Neural-network predictions for real and hypothetical materials (not first-principles results):

C2/m Ga2O3(100) on Fm-3m NaBr(100) / ML-r2SCAN+rVV10 (remark: this method failed a lab check) / work of separation 0.36 J/m²